Surrogate-model predictions

surrogate hybrid DFT (HSE06) predicts that C on N's site next to interstitial K in wurtzite AlN (P63mc) (remark: shallow levels aren't counted) has a transition level above valence band (+2/+1) of 0.13 eV.

ML-hybrid DFT (HSE06) predicts that an Y-on-Hf substitution next to an In-on-Hf substitution in polar orthorhombic HfO2 (Pca21) (remark: shallow levels aren't counted) has a transition level above valence band (0/-2) of 1.06 eV.

ML-hybrid DFT (HSE06) predicts that Fe on Zr's site next to Si on Zr's site in HfZrO4 (Pc) (an ordered alloy) (remark: shallow levels aren't counted) has a transition level above valence band (+2/+1) of 0.72 eV.

ML-hybrid DFT (HSE06) predicts that an Y-on-Zr substitution next to a S-on-O substitution in monoclinic ZrO2 (remark: shallow levels aren't counted) has a transition level above valence band (+7/+5) of 0.24 eV.

ML-predicted hybrid DFT (HSE06) predicts that Fe on Al's site next to S on O's site in α-Al2O3 (R-3c) (remark: shallow levels aren't counted) has a transition level above valence band (+2/+1) of 1.52 eV.

ML-hybrid DFT (HSE06) predicts that a missing Si atom next to a Te-on-Si substitution in 3C-SiC (remark: shallow levels aren't counted) has a transition level above valence band (+2/+1) of 0.22 eV.